Estimates, from a fitted model

# ML-estimated lattice part of the thermal conductivity [W/(m K)]; ML-estimated formation enthalpy [eV/atom]; ML-estimated melting temperature [K]
Ta0.24Fe1.76P = 6.1, -0.54, 1546
SnPdS3 = 7.6, -0.49, 1064
Ba5In2Sb6 = 0.72, -0.96, 1311
MgW(NiAs)2 = 3.52, -0.32, 1377
NiSbPt = 2.42, -0.35, 1367
Fe0.06Os0.94Sb2Te [Im-3, No. 204] = 1.69, -0.17, 1306
Sr0.94Fe4Sb12.07As0.01 = 1.75, -0.19, 1136
Sr2ErBi2 = 1.63, -0.97, 1733
Ag2HgSnTe4 = 0.51, -0.15, 854
EuCrSb3 = 1.80, -0.54, 1148
Ir5.2C20.8H16S2 = 3.42, 0.08, 676
Cu2In0.02Ge0.98Se3 = 2.39, -0.29, 977
CuIn0.29Al0.71Te2 = 3.98, -0.42, 1156
Cu0.01Bi1.6Sb0.4Se3 [R-3m] = 0.81, -0.29, 960
KEuSb = 0.97, -0.98, 1380
AlCdSbTe = 5.1, -0.39, 1208